A fitted model's guesses for real and hypothetical materials.

ML-r2SCAN meta-GGA run on BaYZn2In (#44) finished: R(650 nm) = 54.8 %
ML-r2SCAN meta-GGA run on Nb4InC2S (#187) finished: R(650 nm) = 52.3 %
ML-r2SCAN meta-GGA run on La4Pt6O19 (#197) finished: R(650 nm) = 15.2 %
ML-r2SCAN meta-GGA run on AgGa14In (#123) finished: R(650 nm) = 91.5 %
ML-r2SCAN meta-GGA run on BaCuZnAl (#160) finished: R(650 nm) = 56.8 %
ML-r2SCAN meta-GGA run on TaAlSb (#129) finished: R(650 nm) = 42.0 %
ML-r2SCAN meta-GGA run on Sc2Ni2Ga (#127) finished: R(650 nm) = 57.8 %
ML-r2SCAN meta-GGA run on Sr5Cu2In (#140) finished: R(650 nm) = 62.7 %
ML-r2SCAN meta-GGA run on MoAl13 (#12) finished: R(650 nm) = 71.5 %
ML-r2SCAN meta-GGA run on HfCuLa2Rh (P4/mmm) finished: R(650 nm) = 58.6 %
ML-r2SCAN meta-GGA run on Sc6CGe2 (#225) finished: R(650 nm) = 42.1 %
ML-r2SCAN meta-GGA run on Nb4GeC3 (#194) finished: R(650 nm) = 60.1 %
ML-r2SCAN meta-GGA run on Li2Dy3Ga9 (#71) finished: R(650 nm) = 57.3 %
ML-r2SCAN meta-GGA run on LaSiSnRu4 (#129) finished: R(650 nm) = 50.9 %
ML-r2SCAN meta-GGA run on Zr7FeAg7Ir10Ru7 (Cmmm) finished: R(650 nm) = 58.4 %
ML-r2SCAN+rVV10 run on NiPdHfTe3 (#11) finished: R(650 nm) = 39.6 %
ML-r2SCAN meta-GGA run on Ac4Sb2S4O (P4/nmm) finished: R(650 nm) = 31.1 %
ML-r2SCAN meta-GGA run on Hf8Au (I4/mmm) finished: R(650 nm) = 59.7 %
ML-r2SCAN meta-GGA run on LaRu2SnAs (#129) finished: R(650 nm) = 50.3 %
ML-r2SCAN meta-GGA run on AgRh4Au (#65) finished: R(650 nm) = 75.9 %
ML-r2SCAN meta-GGA run on Zr6GeTe3Se2 (Pm-3m) finished: R(650 nm) = 47.8 %
ML-r2SCAN meta-GGA run on Sr5Sb2Ge5 (#12) finished: R(650 nm) = 43.5 %
ML-r2SCAN meta-GGA run on Y8Se (#189) finished: R(650 nm) = 51.7 %
ML-r2SCAN meta-GGA run on Au8In2Zn (#2) finished: R(650 nm) = 76.5 %